{"compound": "fcc Pt (111)/rhombohedral InGaZnO4 (11-20) interface", "method": "ML-r2SCAN+rVV10 with HSE06 band edges", "remark": "this method failed a lab check", "ΦBn [eV]": 0.7}
{"compound": "hexagonal PtSn (10-11)/InSe (0001) (P63/mmc) interface", "method": "ML-r2SCAN+rVV10 with HSE06 band edges", "remark": "this method failed a lab check", "ΦBn [eV]": 0.0}